monoclinic Zr5AgSn3 (C2/m), diffusion of interstitial zirconium, path: the easiest by ML-r²SCAN on a learned potential's paths → migration barrier 0.65 eV
Mg2TiO4 (P4322), O migration by the vacancy mechanism, charge: -2, path: the easiest by ML-HSE06 on a learned potential's paths → migration barrier 0.76 eV
triclinic Co5(P2O7)4 (P-1), cobalt vacancy (V_Co) diffusion, ion charge: 2, path: the easiest by ML-r²SCAN+U on a learned potential's paths → migration barrier 1.46 eV
tetragonal Sc2Be3As6O21 (P4_2/mnm), arsenic vacancy (V_As) diffusion, ion charge: 3, path: the easiest by ML-HSE06 on a learned potential's paths → migration barrier 2.25 eV
GaAl3As4 (P-43m), Al migration by the interstitial mechanism, charge: 3, path: the easiest by ML-r²SCAN on a learned potential's paths → migration barrier 1.17 eV
orthorhombic Bi2MnSnS6 (Pmn2_1), tin vacancy (V_Sn) diffusion, ion charge: 1, path: the easiest by ML-r²SCAN+rVV10 on a learned potential's paths → migration barrier 1.09 eV
monoclinic Zn5Al3 (C2/m), zinc vacancy (V_Zn) diffusion, path: the easiest by ML-r²SCAN on a learned potential's paths → migration barrier 0.40 eV
triclinic RbC6O3NH2Cl2 (P-1), diffusion of interstitial rubidium, ion charge: 1, path: the easiest by ML-HSE06 on a learned potential's paths → migration barrier 0.44 eV
CaRh2Si2 (I4/mmm), Ca migration by the vacancy mechanism, path: the easiest by ML-r²SCAN on a learned potential's paths → migration barrier 2.92 eV
TmPdSn (P-62m), Tm migration by the vacancy mechanism, path: the easiest by ML-r²SCAN on a learned potential's paths → migration barrier 2.24 eV
SrNi2O4 (I41/a), Sr migration by the vacancy mechanism, charge: 2, path: the easiest by ML-HSE06 on a learned potential's paths → migration barrier 1.28 eV
Ag2SiS3 (Cmc21), Ag migration by the interstitial mechanism, charge: 1, path: the easiest by ML-HSE06 on a learned potential's paths → migration barrier 0.07 eV
hexagonal Nb2GaC (P6_3/mmc), niobium vacancy (V_Nb) diffusion, path: the easiest by ML-r²SCAN on a learned potential's paths → migration barrier 3.77 eV
cubic BaZn3Se4 (P-43m), diffusion of interstitial barium, ion charge: 2, path: the easiest by ML-HSE06 on a learned potential's paths → migration barrier 0.66 eV
strontium chlorapatite (Sr5(PO4)3Cl), chlorine vacancy (V_Cl) diffusion, ion charge: -1, path: the easiest by ML-r²SCAN on a learned potential's paths → migration barrier 0.69 eV
YSe (Fm-3m), Se migration by the vacancy mechanism, path: the easiest by ML-r²SCAN on a learned potential's paths → migration barrier 1.59 eV